Machine-learning estimates, not calculations

HfZrO4 in Pc, nearest-neighbor pair of an O_i interstitial and a Be_Zr substitution, an ordered alloy by estimated HSE06 → equilibrium binding energy at mid-gap 0.1 eV
bixbyite Y2O3, I_O-Sc_Y complex by estimated HSE06 (remark: shallow levels aren't counted) → transition level above valence band (+2/+1) 0.69 eV
monoclinic HfO2 in P21/c, Cd on Hf's site next to Fe on Hf's site by surrogate HSE06 → binding energy of the complex formed via Cd_Hf(0) + Fe_Hf(0) → Cd_Hf–Fe_Hf(0) 0.61 eV
hexagonal BN, Be on B's site next to Cl on N's site by ML-estimated HSE06 → binding energy evaluated at the conduction band's bottom 0.91 eV
bixbyite In2O3, substitutional I on the O site and an interstitial O atom on neighbouring sites by ML-HSE06 → reaction energy gain for I_O(+1) + O_i(-2) → I_O–O_i(-1) 1.39 eV
cubic Sc2O3 in Ia-3, Ga_Sc-K_Sc pair by ML-predicted HSE06 → reaction energy gain for Ga_Sc(0) + K_Sc(-1) → Ga_Sc–K_Sc(-1) 0.91 eV
rock-salt MgO, C_O substitutional defect in the first coordination shell of Cu at a site normally held by Mg by ML-HSE06 (remark: shallow levels aren't counted) → location of ε(+2/+1) above the valence band edge 2.21 eV
TiO2, P_Ti bound to a nearest-neighbour Ti vacancy in the -3 charge state, anatase by surrogate r2SCAN → migration barrier 2.57 eV
cubic CdTe, 1NN complex of Mg substituting for Cd with interstitial H by ML-estimated HSE06 → binding energy when E_F lies at mid-gap 0.17 eV
4H-SiC, Sn occupying one Si site with a single Be atom replacing Si as its nearest neighbour by ML-predicted HSE06 (remark: shallow levels aren't counted) → (-1/-2) level measured from the valence band maximum 1.19 eV
wurtzite GaN, one H atom in an interstitial position in the first coordination shell of a single Fe interstitial by surrogate HSE06 → binding energy (attraction positive) for Fe_i(+1) + H_i(+1) → Fe_i–H_i(+2) -0.12 eV
monoclinic Ga2O3, Ca on Ga's site next to a vacancy of Ga by estimated HSE06 (remark: shallow levels aren't counted) → transition level above valence band (-1/-2) 2.1 eV
InGaZnO4 in P2/m, complex of Lu in place of one Ga atom and Re replacing a Ga atom, an ordered alloy by estimated HSE06 → energy gain upon Lu_Ga(0) + Re_Ga(+1) → Lu_Ga–Re_Ga(+1) 0.18 eV
Si3N4 in P63/m, P atom at an interstitial site in the 0 charge state, β-phase by surrogate HSE06 → energy barrier for diffusion (excluding formation) 0.72 eV
zinc-blende ZnSe, interstitially diffusing Br in charge state -1 by ML-HSE06 → long-range migration barrier 0.78 eV
fluorite CeO2, Ca_Ce-Mn_i pair by ML-estimated HSE06 (remark: shallow levels aren't counted) → ε(-1/-2) referenced to the valence band edge 3.16 eV
SnO2 in P42/mnm, vacancy-mediated Ba diffusion, rutile, on Sn's site, paired with a vacancy of Sn, charge -6 by ML-HSE06 → migration barrier 2.89 eV
Mo, Nb on the Mo site paired with a Mo vacancy, bcc by surrogate r2SCAN → migration barrier 1.49 eV
silicon, nearest-neighbour configuration of the Co_i defect and the C interstitial by estimated HSE06 → binding energy (positive if they attract) (C_i(0) + Co_i(+1) → C_i–Co_i(+1)) 0.99 eV
wurtzite ZnO in P63mc, K on Zn's site next to interstitial Mn by estimated HSE06 → E_B (neutral) 2.95 eV
diamond, copper interstitial paired with a hydrogen atom at an interstitial site by ML-predicted HSE06 (remark: shallow levels aren't counted) → transition level for +1/0 relative to the VBM 1.55 eV
monoclinic ZrO2 in P21/c, zinc substituting for zirconium next to an extra, interstitial chlorine atom by ML-HSE06 (remark: shallow levels aren't counted) → 0/-1 charge-state transition energy above the VBM 1.42 eV
SnO in P4/nmm, migration of interstitial bromine, tetragonal, charge -1 by ML-estimated r2SCAN → migration barrier 0.23 eV
ZnTe, F on the Te site paired with a Te vacancy with charge +3, zinc-blende by surrogate r2SCAN → energy barrier for diffusion (excluding formation) 1.34 eV